ML-RPBE predicts that a (0001) slab of Na2SrCuAg15 in No. 166 has an adsorption energy of O by RPBE of 0.59 eV. ML-r2SCAN+rVV10 gives non-crystalline Sb35Bi22As43 (remark: a learned potential made the glass) a density of 6.44 g/cm³.